Machine-learning estimates, not calculations

With estimated HSE06, we obtain for a complex of Be at a Ge site and the O vacancy in quartz-type GeO2 (remark: shallow levels aren't counted) a transition level above valence band (+1/0) of 1.79 eV.
With ML-estimated HSE06, we obtain for a Si vacancy beside Ag replacing a Si atom in 4H-SiC a neutral complex dissociation energy of 1.58 eV.
With ML-HSE06, we obtain for a complex of Se in place of one F atom and an extra, interstitial Cu atom in fluorite CaF2 (remark: shallow levels aren't counted) a ε(+4/+3) referenced to the valence band edge of 1.4 eV.
Calculations on the Ba_Ga-Ca_Ga complex in wurtzite GaN with estimated HSE06 yield a complex binding energy with E_F at the conduction band's bottom of -0.32 eV.
Calculations on the nearest-neighbour pair of the C_O substitutional defect and the Si_O substitutional defect in alpha-SnO (P4/nmm) with estimated HSE06 (remark: shallow levels aren't counted) yield a location of ε(+4/+1) above the valence band edge of 0.4 eV.
Calculations on a complex of substitutional Mg on the Al site and Nb on the Al sublattice at nearest-neighbour separation in wurtzite AlN with ML-predicted HSE06 (remark: shallow levels aren't counted) yield a +1/0 thermodynamic level below the CBM of 2.11 eV.
With estimated HSE06, we obtain for a P_La substitution next to a Sr atom occupying a La site in hexagonal La2O3 (P-3m1) (remark: shallow levels aren't counted) a transition level above valence band (-1/-3) of 4.44 eV.
Calculations on a single Te atom replacing Ge with interstitial Li as its nearest neighbour in germanium with ML-estimated HSE06 yield a binding energy in the neutral charge state of 0.06 eV.
With estimated HSE06, we obtain for the first-neighbour pair formed by the C-on-Si substitution and the Ru_Si substitutional defect in diamond cubic Si (remark: shallow levels aren't counted) a (0/-1) level measured from the valence band maximum of 1.1 eV.
Calculations on the nearest-neighbour pair of a single Al atom replacing Hf and substitutional Lu on the Hf site in polar orthorhombic HfO2 with ML-HSE06 yield a binding energy associated with Al_Hf(0) + Lu_Hf(0) → Al_Hf–Lu_Hf(0) of 1.26 eV.
Calculations on the Be_Si-V_Si pair in Si2N2O (Cmc21) with ML-estimated HSE06 yield a charge-neutral pair binding energy of 2.28 eV.
With ML-estimated r2SCAN, we obtain for interstitial ruthenium diffusion in InP (F-43m) (zinc-blende, charge +4) an energy barrier for diffusion (excluding formation) of 1.93 eV.
With surrogate HSE06, we obtain for In(i)(+1) in rhombohedral LaAlO3 a migration barrier of 0.99 eV.
With ML-HSE06, we obtain for the Br_O-V_Hf pair in hafnon, HfSiO4 (remark: shallow levels aren't counted) a E(-3/-5) − E_VBM of 7.06 eV.
With ML-HSE06, we obtain for the N_C-Sb_C pair in cubic diamond (C) a reaction energy gain for N_C(+1) + Sb_C(+1) → N_C–Sb_C(+2) of -0.23 eV.
With ML-predicted HSE06, we obtain for the O vacancy and interstitial K on neighbouring sites in alpha-quartz SiO2 (P3221) a binding energy (positive if they attract) (v_O(0) + K_i(+1) → v_O–K_i(+1)) of 0.15 eV.